Calculated results with some random noise added

Formula	Space group	Case	Functional	Remark	Result
alpha-aluminum(III) oxide	-	nearest-neighbor Ca(Al)–Y(Al) pair	approximate hybrid DFT (HSE06)	-	binding energy (positive if they attract) (Ca_Al(+1) + Y_Al(0) → Ca_Al–Y_Al(+1)) 0.19 eV
monoclinic ZrO2	P21/c	Ga on Zr's site next to interstitial F	approximate hybrid DFT (HSE06)	Ga_Zr–F_i(+1) can rearrange into a lower defect; a lower state of Ga_Zr–F_i(+1) may be missing; F_i(+1) can rearrange into a lower defect; F_i can rearrange into a lower defect	binding energy (positive if they attract) (Ga_Zr(0) + F_i(+1) → Ga_Zr–F_i(+1)) 1.84 eV
wurtzite GaN	P63mc	Si on Ga's site next to Sn on Ga's site	approximate hybrid DFT (HSE06)	-	binding energy (positive if they attract) (between neutral defects) -0.12 eV
monoclinic hafnium(IV) oxide	-	nearest-neighbor Al(Hf)–La(Hf) pair	approximate hybrid DFT (HSE06)	the host may rearrange around Al_Hf–La_Hf(0)	binding energy (positive if they attract) (Al_Hf(0) + La_Hf(0) → Al_Hf–La_Hf(0)) 2.4 eV
diamond cubic Si	Fd-3m	S on Si's site next to Sb on Si's site	approximate hybrid DFT (HSE06)	-	binding energy (positive if they attract) (between neutral defects) 0.87 eV